Learned estimates of DFT results for known or invented materials:

Formula & Symmetry & Method & Plasma energy ħω_p [eV] \\
\hline
Sr-Cu-Ga compound Sr$_3$Cu$_2$Ga$_7$ & No. 166 & ML-r2SCAN meta-GGA & 5.2 \\
OsPt3 & R-3m & ML-r2SCAN meta-GGA & 6.8 \\